{"compound": "CoRh3", "space_group": "Pm-3m", "system": "neutral vacant Co site, under cobalt-rich conditions", "method": "ML-r2SCAN", "defect formation energy [eV]": 1.77}
{"compound": "tungsten disulphide", "space_group": "P63/mmc", "system": "neutral vacant S site, under sulfur-rich conditions", "method": "ML-r2SCAN+rVV10", "defect formation energy [eV]": 3.31}
{"compound": "Ba2SiSe4", "space_group": "P21/m", "system": "neutral Ba vacancy, Ba-rich", "method": "ML-r2SCAN+rVV10", "defect formation energy [eV]": 7.16}
{"compound": "Pt17Te31", "space_group": "P3m1", "system": "neutral vacant Pt site, under platinum-rich conditions", "method": "ML-r2SCAN", "defect formation energy [eV]": 1.51}
{"compound": "Sb2AsS2", "space_group": "C2/m", "system": "neutral vacant S site, under sulfur-rich conditions", "method": "ML-r2SCAN+rVV10", "defect formation energy [eV]": 1.54}
{"compound": "LiRaSb", "space_group": "P63/mmc", "system": "neutral vacant Ra site, under radium-rich conditions", "method": "ML-r2SCAN+rVV10", "defect formation energy [eV]": 3.90}
{"compound": "SnP3HN6", "space_group": "P2/c", "system": "neutral N vacancy, N-rich", "method": "ML-r2SCAN", "defect formation energy [eV]": 2.43}
{"compound": "Rh3Au2In8", "space_group": "Cmmm", "system": "neutral vacant In site, under indium-rich conditions", "method": "ML-r2SCAN", "defect formation energy [eV]": 1.43}